Estimates, from a fitted model

ML-estimated volume per atom V₀ [Å³]:
YTaCrGd = 23
In0.4Al0.6N = 12.2
H2C6Br2NF = 14.8
SrSbF6 = 14.2
Sr2Ca2GdFe3O8 (P4/mmm) = 13.4
CsSb(MgN)2 = 21
InNb0.5O6Sr2Ta0.5 = 13.4
AlCl6LiYb = 24